Estimated by a model fitted to DFT

formula; theory; remark; work of separation (WoS) [J m⁻²]
hexagonal MoSe2(0001)/cubic K2PdCl6(111) interface; ML-predicted r²SCAN+rVV10; -; 0.27
cubic PtAl(111)/hexagonal ScAl3C3(0001) interface; ML-predicted r²SCAN+rVV10; this method failed a lab check: work of separation; 3.27
P-6m2 TaN(10-10) on I41md NbP(103); ML-predicted r²SCAN+rVV10; -; 1.26
tetragonal Cr5B3(112)/hexagonal Mg(10-10) interface; ML-predicted r²SCAN+rVV10; -; 2.88